Rough figures, taken from calculations and perturbed at random

Formula; Symmetry; System; Functional; Remark; Result
polar orthorhombic HfO2; -; nearest-neighbour pair of Sr occupying one Hf site and Ta at a site normally held by Hf; approximate HSE06; some electrons of Sr_Hf–Ta_Hf(-4) may be the host's own; association energy for Sr_Hf(-2) + Ta_Hf(-2) → Sr_Hf–Ta_Hf(-4) -0.68 eV
monoclinic ZrO2; P21/c; substitutional N on the O site paired with substitutional Ta on the Zr site at nearest-neighbour distance; approximate HSE06; -; reaction energy gain for N_O(+4) + Ta_Zr(+1) → N_O–Ta_Zr(+5) -0.65 eV
alpha-Al2O3; R-3c; Ge on Al's site next to N on O's site; approximate HSE06; Ge_Al–N_O(+4) may not be converged; energy gain upon Ge_Al(+1) + N_O(+3) → Ge_Al–N_O(+4) -0.91 eV
monoclinic Ga2O3; -; Hf_Ga-In_Ga pair; approximate HSE06; -; E_B (neutral) -0.21 eV